- CoSn2 on BAs(110): ML-r2SCAN interfacial energy 1.1 J/m²
- C$_{6}$H$_{13}$F$_{2}$Fe$_{2}$PO$_{11}$ [Cc, no. 9]: ML-r2SCAN+U+rVV10 rigidity modulus 11 GPa